# Values estimated by a neural network (not simulated directly)

At the ML-r²SCAN+rVV10 level, AlP (213̄0) (P6₃mc) (from the bulk band edges) shows an ionization energy of 5.89 eV. At the ML-DFT-HSE06 level, CrFrO₃Cl (001) (P2₁/c) (from the bulk band edges) shows an ionization energy of 8.28 eV. At the ML-DFT-HSE06 level, Sn₂PaRb₃S₆ (101) (C2/m) (from the bulk band edges) shows an ionization energy of 4.30 eV. At the ML-r²SCAN+U level, PbSnCrO₆ (100) (P4₂nm) (from the bulk band edges) shows an ionization energy of 7.28 eV. At the ML-DFT-r2SCAN level, AlLi₃P₂ (101) (Ibam) (from the bulk band edges) shows an ionization energy of 4.15 eV. According to ML-DFT-HSE06, the (010) surface of Mg5Te4S (Imm2) (from the bulk band edges) has an ionization energy of 6.29 eV. According to ML-DFT-HSE06, Sc₂Ba₂O₅ (100) (P2₁/c) (from the bulk band edges) has an ionization energy of 5.23 eV. At the ML-r²SCAN+U level, NiZnO₂ (001) (I4₁/amd) (from the bulk band edges) shows an ionization energy of 5.00 eV.